ZrRu3C (Pm-3m, #221)
functional: ML-r2SCAN
intrinsic resistivity at 300 K: 12.4 micro-ohm cm

TlGaAs2 (R3m, #160)
functional: ML-r²SCAN+rVV10
remark: without LO-TO splitting
highest-frequency Γ mode without LO–TO splitting: 238 cm⁻¹

glassy Ga0.06Ge0.39Se0.55
functional: ML-r²SCAN+rVV10
remark: a learned potential made the glass
ρ: 4.68 g/cm3

Mo in Ni at 500 K
functional: ML-r2SCAN
free energy of solute segregation to grain boundaries: -0.28 eV

interface of In0.25Ga0.75As with Hg0.1875Cd0.6875Mg0.125S0.875Se0.125, coherently strained to (001)-oriented GaP
functional: ML-HSE06 + spin-orbit coupling
remark: this method failed a lab check
conduction band lineup (Hg0.1875Cd0.6875Mg0.125S0.875Se0.125 measured from In0.25Ga0.75As): -0.56 eV

interface of In0.875Ga0.125As0.4375P0.5625 with InP, coherently strained to (001)-oriented InP
functional: ML-HSE06 + spin-orbit coupling
remark: this method failed a lab check
valence band lineup (In0.875Ga0.125As0.4375P0.5625 measured from InP): 0.25 eV

RbNaMnCl4 (P21/m, #11)
functional: ML-r²SCAN+U+rVV10
effective mass of holes: 3.3 m₀

SnO2(101) on Ge(110), coincidence cell 2
functional: ML-r²SCAN+rVV10 with HSE06 band edges
valence band lineup (SnO2 measured from Ge): -3.04 eV